Properties predicted by machine learning for materials that may not exist.

Calculations on amorphous Sb27Sn20S18Te35 with an ML model of a learned potential yield a mass density of 5.59 g/cc.
Calculations on the (20-1) Ni19FeO20 surface in C2/m with ML-RPBE yield an E_ad of N using RPBE of 1.47 eV.
Calculations on a neutral Rb vacancy defect (Vac_Rb) in Rb5CuP2 in R-3m (Rb-rich conditions) with ML-r2SCAN+rVV10 yield an energy of formation of 0.85 eV.
With ML-r2SCAN+rVV10, we obtain for the (001) Zn2CoScTe4 surface in I-42m a surface energy σ of 0.46 J m⁻².
Calculations on KMgH3 (110) on top of BaO2 (110) with ML-r2SCAN+rVV10 with HSE06 band edges yield a valence band offset ΔE_v (positive if lower in the substrate) of 0.26 eV.
Calculations on MgAs4 (100) on top of PdS (101) with ML-r2SCAN+rVV10 (remark: this method failed a lab check) yield an ideal work of separation of 1.15 J m⁻².
Calculations on amorphous N67Si13H20 at 2.112 g/cm³ with ML-r2SCAN+rVV10 (remark: a learned potential made the glass) yield a modulus of elasticity in tension of 105 GPa.
Calculations on amorphous Sn oxynitride with 11% N with ML-r2SCAN+rVV10 (remark: a learned potential made the glass) yield a modulus of elasticity in tension of 123 GPa.
With ML-r²SCAN, we obtain for CsAl2P5O16 in Pc a m_e* of 0.53 mₑ.
With ML-r2SCAN+rVV10 with HSE06 band edges, we obtain for a NiAs (10-10)/AlN (10-10) Schottky contact (remark: this method failed a lab check) an n-type Schottky barrier height of 2.85 eV.
Calculations on migration of the Ca interstitial in BaCaZn4O6 in Imm2 (ion charge: 2, path: the easiest) with ML-r2SCAN on a learned potential's paths yield an E_m of 0.70 eV.
Calculations on Rb2PtC2 (11-20) on top of SnO (001) with ML-r2SCAN+rVV10 with HSE06 band edges yield a valence band offset ΔE_v (positive if lower in the substrate) of 0.17 eV.